Machine-learning estimates, not calculations

Compound  Functional  Remark  Result
orthorhombic Sr2In2O5 (100) covered by tetragonal TiAlN2 (001) [rock salt (100)]  ML-estimated r2SCAN+rVV10  this method failed a lab check: work of separation  work per unit area to separate the interface into two free surfaces 3.49 J/m²
Ta(110) on TaN-ended Ta2N(11−21) (ε-Fe2N structure)  ML-estimated r2SCAN+rVV10  this method has passed no lab check, and failed one on pairs that react  reversible work per unit area to separate the interface into two free surfaces 4.59 J/m²
P63/mmc Mg(0001) on Fm-3m BaO(100)  ML-estimated r2SCAN+rVV10  this method failed a lab check: work of separation  work per unit area to separate the interface into two free surfaces 0.63 J/m²
P63/mmc Ti3SiC2(0001) on Pm-3m SrMg(111)  ML-estimated r2SCAN+rVV10  -  work per unit area to separate the interface into two free surfaces 2.29 J/m²
I4/mmm ZrH2(112) on Pm-3n Mo3Si(110)  ML-estimated r2SCAN+rVV10  -  work per unit area to separate the interface into two free surfaces 3.19 J/m²
V (110) deposited on ZrC (001)  ML-estimated r2SCAN+rVV10  this method has passed no lab check, and failed one on pairs that react  reversible work per unit area to separate the interface into two free surfaces 3.95 J/m²
cubic LuRh2 (110) covered by cubic SrMg (110)  ML-estimated r2SCAN+rVV10  -  work per unit area to separate the interface into two free surfaces 2.67 J/m²
hexagonal AlN (11-20) covered by orthorhombic Cd2GeAs4 (001)  ML-estimated r2SCAN+rVV10  -  work per unit area to separate the interface into two free surfaces 0.73 J/m²
orthorhombic AlTaO4 (010) covered by cubic MgS (100)  ML-estimated r2SCAN+rVV10  -  work per unit area to separate the interface into two free surfaces 0.6 J/m²
P63mc GaN(0001)A on Fm-3m Be2C(111)  ML-estimated r2SCAN+rVV10  -  work per unit area to separate the interface into two free surfaces 2.88 J/m²
P63/mmc Lu(10-10) on Imma BaAg2(011)  ML-estimated r2SCAN+rVV10  -  work per unit area to separate the interface into two free surfaces 1.62 J/m²
P42/n Nb3Si(100) on Im-3m Li(110)  ML-estimated r2SCAN+rVV10  -  work per unit area to separate the interface into two free surfaces 1.89 J/m²
cubic LaRh2 (110) covered by hexagonal MoP (0001)  ML-estimated r2SCAN+rVV10  -  work per unit area to separate the interface into two free surfaces 4.02 J/m²
tetragonal Ir3Si (101) covered by tetragonal Nb3Si2 (110)  ML-estimated r2SCAN+rVV10  -  work per unit area to separate the interface into two free surfaces 5.16 J/m²
tetragonal In (101) covered by hexagonal Ru2B3 (10-12)  ML-estimated r2SCAN+rVV10  -  work per unit area to separate the interface into two free surfaces 2.45 J/m²
cubic HfO2 (110) covered by cubic YPd3 (110)  ML-estimated r2SCAN+rVV10  this method failed a lab check: work of separation  work per unit area to separate the interface into two free surfaces 1.6 J/m²
Fm-3m Cu(100) on P2/c ScNbO4(010)  ML-estimated r2SCAN+rVV10  this method failed a lab check: work of separation  work per unit area to separate the interface into two free surfaces 1 J/m²
tetragonal CuInSe2 (110) covered by orthorhombic Ag2SeO4 (011)  ML-estimated r2SCAN+rVV10  -  work per unit area to separate the interface into two free surfaces 0.85 J/m²
hexagonal Ru (10-11) covered by cubic LuRh2 (110)  ML-estimated r2SCAN+rVV10  -  work per unit area to separate the interface into two free surfaces 4.47 J/m²
cubic Ca (100) covered by cubic ScAl3 (110)  ML-estimated r2SCAN+rVV10  -  work per unit area to separate the interface into two free surfaces 1.83 J/m²
P42/mnm V8N(100) on Pm-3m BaSnO3(110)  ML-estimated r2SCAN+rVV10  this method failed a lab check: work of separation  work per unit area to separate the interface into two free surfaces 4.13 J/m²
tetragonal In (001) covered by orthorhombic SrSn (010)  ML-estimated r2SCAN+rVV10  -  work per unit area to separate the interface into two free surfaces 0.92 J/m²
Fm-3m Cu(110) on Pnma Cr3C2(101)  ML-estimated r2SCAN+rVV10  -  work per unit area to separate the interface into two free surfaces 3.27 J/m²
monoclinic Gd3BiO3 (20-1) covered by rhombohedral Sr2NI (0001)  ML-estimated r2SCAN+rVV10  -  work per unit area to separate the interface into two free surfaces 0.95 J/m²
Rh (001) deposited on YTaO4 (−111)  ML-estimated r2SCAN+rVV10  this method failed a lab check: a work of adhesion's change between two substrates  reversible work per unit area to separate the interface into two free surfaces 1.39 J/m²
tetragonal K2HgO2 (001) covered by cubic PbTiO3 (100)  ML-estimated r2SCAN+rVV10  -  work per unit area to separate the interface into two free surfaces 1.8 J/m²
Ca (001) deposited on Zr-terminated SrZrO3 (101)  ML-estimated r2SCAN+rVV10  this method failed a lab check: a work of adhesion's change between two substrates  reversible work per unit area to separate the interface into two free surfaces 1.11 J/m²
cubic Rb2Te (111) covered by cubic PbS (110)  ML-estimated r2SCAN+rVV10  -  work per unit area to separate the interface into two free surfaces 0.35 J/m²
orthorhombic CaTiO3 (001) covered by trigonal MgO2H2 (0001)  ML-estimated r2SCAN+rVV10  -  work per unit area to separate the interface into two free surfaces 0.54 J/m²
hexagonal WC (11-20) covered by orthorhombic HfGe2 (001)  ML-estimated r2SCAN+rVV10  -  work per unit area to separate the interface into two free surfaces 3.34 J/m²
tetragonal V8N (110) covered by tetragonal YSi2 (001)  ML-estimated r2SCAN+rVV10  -  work per unit area to separate the interface into two free surfaces 3.71 J/m²
Pm-3m NdCd(110) on Pm-3m Ti3InN(100)  ML-estimated r2SCAN+rVV10  -  work per unit area to separate the interface into two free surfaces 2.27 J/m²